Estimated by a model fitted to DFT

ML-r²SCAN+rVV10 run on ThTe(110) (Pm-3m)/Ni2In3(0001) (P-3m1) stack finished: work of separation = 1.7 J/m²
ML-r²SCAN+rVV10 run on P-3m1 MgCl2(0001) on Fm-3m SrCl2(111) finished: work of separation = 0.2 J/m²
ML-r²SCAN+rVV10 run on CaO(100) (Fm-3m)/MgTe2(100) (Pa-3) stack finished: work of separation = 0.4 J/m²
ML-r²SCAN+rVV10 run on MgBe2N2(0001) (P-3m1)/SrCl2(111) (Fm-3m) stack finished: work of separation = 0.3 J/m²
ML-r²SCAN+rVV10 run on TaS2(0001) (P63/mmc)/Sb2Te3(0001) (R-3m) stack (remark: this method failed a lab check: work of separation) finished: work of separation = 0.3 J/m²
ML-r²SCAN+rVV10 run on Os(10-10) (P63/mmc)/TiSi2(021) (Cmcm) stack finished: work of separation = 4.5 J/m²
ML-r²SCAN+rVV10 run on HoHg(110) (Pm-3m)/Ti2O3(0001) (R-3c) stack finished: work of separation = 2.5 J/m²
ML-r²SCAN+rVV10 run on P4/mcc NbTe4(110) on Pm-3m TlCl(110) (remark: this method failed a lab check: work of separation) finished: work of separation = 0.3 J/m²
ML-r²SCAN+rVV10 run on interface between TiAl(101) and β-silicon nitride-type Si3N4(0001) (remark: this method failed its lab check) finished: work of separation = 2.9 J/m²
ML-r²SCAN+rVV10 run on Fm-3m TiN(100) on I4/mmm Cs2HgO2(101) (remark: this method failed a lab check: work of separation) finished: work of separation = 0.6 J/m²
ML-r²SCAN+rVV10 run on CdCN2(11-20) (R-3m)/CuBSe2(101) (I-42d) stack finished: work of separation = 1.2 J/m²
ML-r²SCAN+rVV10 run on HfSe3(101) (P21/m)/SrMnO3(100) (Pm-3m) stack finished: work of separation = 0.8 J/m²
ML-r²SCAN+rVV10 run on Pm-3m LaZn(100) on P4/mmm Ba2Nb5O9(001) finished: work of separation = 2.2 J/m²
ML-r²SCAN+rVV10 run on Im-3m Na(100) on I4/mmm Ca2ZnN2(001) (remark: this method failed a lab check: work of separation) finished: work of separation = 0.5 J/m²
ML-r²SCAN+rVV10 run on Al2Ge2O7(11-1) (C2/c)/BiGaO3(100) (Pcca) stack finished: work of separation = 1.3 J/m²
ML-r²SCAN+rVV10 run on Ti3AlN(100) (Pm-3m)/KAuO2(010) (Pmmm) stack (remark: this method failed a lab check: work of separation) finished: work of separation = 0.3 J/m²
ML-r²SCAN+rVV10 run on AlSb(110) (F-43m)/CuScS2(11-20) (P3m1) stack finished: work of separation = 0.6 J/m²
ML-r²SCAN+rVV10 run on Zr5Al3C(0001) (P63/mcm)/Nb(110) (Im-3m) stack finished: work of separation = 3.8 J/m²
ML-r²SCAN+rVV10 run on Ti5Si3(10-10) (P63/mcm)/LaN(100) (Fm-3m) stack (remark: this method failed a lab check: work of separation) finished: work of separation = 2.6 J/m²
ML-r²SCAN+rVV10 run on Nb5Te4(100) (I4/m)/PdTe(10-10) (P63/mmc) stack finished: work of separation = 0.8 J/m²
ML-r²SCAN+rVV10 run on Ni3Sn4(001) (C2/m)/RuTe2(100) (Pa-3) stack (remark: this method failed a lab check: work of separation) finished: work of separation = 1.2 J/m²
ML-r²SCAN+rVV10 run on Ca2Ta2O7(100) (Fd-3m)/AgYTe2(001) (P-421m) stack finished: work of separation = 1.6 J/m²
ML-r²SCAN+rVV10 run on NbN(10-10) (P-6m2)/NbB2(10-11) (P6/mmm) stack finished: work of separation = 2.3 J/m²
ML-r²SCAN+rVV10 run on TiGa3(001) (I4/mmm)/BeSe(100) (F-43m) stack (remark: this method failed a lab check: work of separation) finished: work of separation = 1.9 J/m²